Surrogate-model predictions

Task: estimate the surrogate r2SCAN+rVV10 result for GaP(110) [F4̄3m] with a WSi₂(001) [I4/mmm] overlayer (remark: this method failed a lab check: work of separation).
Answer: work of separation 1.84 J/m²

Task: estimate the surrogate r2SCAN+rVV10 result for P63/mmc Hf(10-10) on P63/mmc Zr(10-11).
Answer: work of separation 3.64 J/m²

Task: estimate the surrogate r2SCAN+rVV10 result for CdTe(110) [F4̄3m] with a Ti₅Si₄(001) [P4₁2₁2] overlayer (remark: this method failed a lab check: work of separation).
Answer: work of separation 1.45 J/m²

Task: estimate the surrogate r2SCAN+rVV10 result for C(0001) [P6₃/mmc] with a V₂AlC(0001) [P6₃/mmc] overlayer.
Answer: work of separation 1.84 J/m²